Properties predicted by machine learning (not calculations):

Formula; Symmetry; Case; Theory; Result
orthorhombic Ni2Mg; Cmcm; -; ML-r2SCAN; reflectivity at 650 nm 64.1 %
triclinic Ti2Ac4GeS4O8; P-1; -; ML-r2SCAN with spin–orbit coupling; spin-splitting parameter α of the conduction band 0.0000 eV Å
rhombohedral PrCsSe2; R-3m; T/K = 300; ML-r2SCAN+rVV10; κ_lat 2.73 W/(m K)
tetragonal Ga3NiY; I-4m2; -; ML-r2SCAN; imaginary part of the interband dielectric function at 1.25 eV 16.6